Calculated results with some random noise added

[approximate HSE06] HfO2 (Pca21), Ta on Hf's site next to Y on Hf's site: pair binding energy ((Ta_Hf–Y_Hf)⁰ formed from Ta_Hf⁺ + Y_Hf⁻, positive means attraction) = 0.71 eV